A fitted model's guesses for possibly hypothetical materials

Compound & Symmetry & Case & Functional & Remark & Formation energy with Fermi level at valence band top (charge +1) [eV] \\
\hline
RhSbS3 & Pnma, orthorhombic & substitutional Si impurity at the S site, at the chemical potential limit most favorable to the defect & ML-r²SCAN with HSE06 band edges & further charges may be stable & 2.5 \\
BeRb2Cs2As2 & R-3m, rhombohedral & vacancy on the As sublattice, at the chemical potential limit most favorable to the defect & ML-r²SCAN with HSE06 band edges & further charges may be stable & 0.1 \\
TaK2SbO6 & P4/mmm, tetragonal & vacancy on the Ta sublattice, at the chemical potential limit most favorable to the defect & ML-r²SCAN with HSE06 band edges & further charges may be stable & 5.7 \\
In3ScP4 & P-43m & interstitial P, in the growth that favours it most & ML-r²SCAN with HSE06 band edges & further charges may be stable & 1.5 \\